Surrogate-model predictions

Within ML-estimated HSE06, a nearest-neighbor pair of oxygen in place of one selenium atom and substitutional carbon on the selenium sublattice in 2H-WSe2 is found to have a binding energy (positive if they attract) (C_Se(-1) + O_Se(0) → C_Se–O_Se(-1)) of 0 eV.
Within ML-HSE06, Re at a site normally held by Ga directly beside a single Zn atom replacing Ga in 3C-GaP is found to have a binding energy in the neutral charge state of 1.41 eV.
Within ML-estimated HSE06, fluorine in place of one oxygen atom next to sulfur substituting for oxygen in theta-Al2O3 [C2/m] is found to have a complex binding energy for total charge +1 of 0.27 eV.
Within ML-HSE06, Ca on Ga's site next to In on Ga's site in zinc-blende GaAs is found to have a binding energy (positive if they attract) (Fermi level at the valence band's top) of -0.05 eV.
Lithium replacing a silicon atom paired with substitutional tellurium on the nitrogen sublattice in β-Si3N4 was studied in ML-predicted HSE06, where its binding energy associated with Li_Si(+1) + Te_N(+2) → Li_Si–Te_N(+3) equals 5.49 eV.
Substitutional I on the O site directly beside substitutional Mg on the Hf site in HfSiO4 [I41/amd] was studied in ML-predicted HSE06, where its pair binding energy at total charge +3 equals 2.95 eV.
Within surrogate HSE06, a nearest-neighbor pair of a Li interstitial and S in place of one Si atom in diamond cubic Si [Fd-3m] is found to have a binding energy (positive if they attract) (Fermi level at mid-gap) of 0.35 eV.
Within surrogate HSE06, the 1NN complex of Co at an interstitial site with S substituting for C in 4H-SiC [P63mc] is found to have a charge-conserving binding energy for S_C(+2) + Co_i(+1) → S_C–Co_i(+3) of -1.23 eV.
Substitutional strontium on the lanthanum sublattice beside scandium replacing a lanthanum atom in hexagonal La2O3 was studied in ML-HSE06, where its reaction energy gain for Sc_La(+1) + Sr_La(0) → Sc_La–Sr_La(+1) equals 0.51 eV.
Within ML-estimated HSE06, a nearest-neighbor pair of Mg replacing a Zn atom and Ca on the Zn site in cubic ZnS is found to have a neutral binding energy of 0.02 eV.
Within ML-estimated HSE06, a Be_Zr substitution paired with zinc in place of one hafnium atom in HfZrO4 [Pc] (an ordered alloy) is found to have a fixed-charge binding energy for Be_Zr(-1) + Zn_Hf(-1) → Be_Zr–Zn_Hf(-2) of 0.98 eV.
The 1NN complex of an interstitial Na atom with a single Bi atom replacing C in diamond was studied in ML-predicted HSE06, where its energy released by the reaction Bi_C(-1) + Na_i(+1) + e⁻ → Bi_C–Na_i(-1) equals 2.02 eV.
Within ML-HSE06, a nearest-neighbor pair of a Ni atom at an interstitial site and Sr on the Al site in wurtzite AlN is found to have a binding energy (positive if they attract) (Fermi level at the conduction band's bottom) of 0.36 eV.
The Sr_Ge-Cu_i pair in rutile GeO2 [P42/mnm] was studied in estimated HSE06, where its binding energy with the Fermi level at the valence band's top equals 0.08 eV.
Within ML-estimated HSE06, a nearest-neighbor pair of a Ca atom occupying a Si site and a Be_Si substitution in alpha-quartz SiO2 [P3221] is found to have a pair binding energy (Be_Si(-2) + Ca_Si(-1) → Be_Si–Ca_Si(-3)) of -0.42 eV.
One Cu atom in place of a host Ti atom next to Cl substituting for O in anatase TiO2 was studied in ML-predicted HSE06, where its complex binding energy, Cl_O(+3) + Cu_Ti(-1) → Cl_O–Cu_Ti(+2) equals 1.57 eV.
Within surrogate HSE06, a complex of Ga at a Cu site and Zr in place of one Cu atom in cuprite Cu2O is found to have a binding energy with the Fermi level at the conduction band's bottom of -0.21 eV.
The Mo_Ga-Sn_Ga pair in beta-Ga2O3 was studied in surrogate HSE06, where its binding energy in the neutral charge state equals -0.03 eV.
Interstitial Be paired with an extra, interstitial Cu atom in wurtzite GaN [P63mc] was studied in ML-HSE06, where its binding energy associated with Be_i(+2) + Cu_i(-1) → Be_i–Cu_i(+1) equals 1.92 eV.
Within ML-predicted HSE06, B occupying one Hf site as a nearest neighbour of the Ag-on-Hf substitution in monoclinic HfO2 is found to have a binding energy with the Fermi level at mid-gap of 0.19 eV.
The Al_Ge-Be_Ge pair in diamond-cubic Ge was studied in ML-predicted HSE06, where its complex binding energy with E_F at the conduction band's bottom equals -0.87 eV.
Within ML-predicted HSE06, one Ca atom in place of a host In atom and the As_In substitutional defect side by side in zinc-blende InP is found to have a charge-conserving binding energy for As_In(+2) + Ca_In(-1) → As_In–Ca_In(+1) of 0.73 eV.
A missing zirconium atom beside sulfur on the oxygen site in baddeleyite (ZrO2) was studied in ML-predicted HSE06, where its complex binding energy with E_F at the conduction band's bottom equals 1.62 eV.
Within ML-predicted HSE06, F on O's site next to P on O's site in rock-salt MgO is found to have a Fermi-level-dependent binding energy at the valence band's top of -1.42 eV.
The nearest-neighbour pair of the Cd_Y substitutional defect and the V_Y defect in cubic Y2O3 [Ia-3] was studied in ML-predicted HSE06, where its stabilization energy of the pair in Cd_Y(-1) + v_Y(-2) → Cd_Y–v_Y(-3) equals 0.07 eV.
Substitutional P on the N sublattice next to Ti at a B site in cubic BN was studied in surrogate HSE06, where its fixed-charge binding energy for P_N(0) + Ti_B(-1) → P_N–Ti_B(-1) equals 0.33 eV.
Ag at a site normally held by Zn and Ge substituting for Zn side by side in wurtzite ZnO [P63mc] was studied in ML-HSE06, where its binding energy when E_F lies at the valence band's top equals 0.07 eV.
Within ML-estimated HSE06, a complex of Li substituting for Be and a single C atom replacing O at nearest-neighbour separation in wurtzite BeO is found to have a binding energy of the neutral pair of 3.25 eV.
Within estimated HSE06, the Sc vacancy and Nb at a site normally held by Sc on neighbouring sites in bixbyite Sc2O3 is found to have an energy lowering upon pairing, Nb_Sc(0) + v_Sc(-3) → Nb_Sc–v_Sc(-3) of 0.27 eV.
Within ML-estimated HSE06, substitutional Mo on the In site paired with one In atom in an interstitial position at nearest-neighbour distance in bixbyite In2O3 is found to have a binding energy (positive if they attract) (between neutral defects) of 0.78 eV.
A complex of one K atom in an interstitial position and Ga occupying one La site at nearest-neighbour separation in rhombohedral LaAlO3 was studied in ML-HSE06, where its neutral binding energy equals 1.35 eV.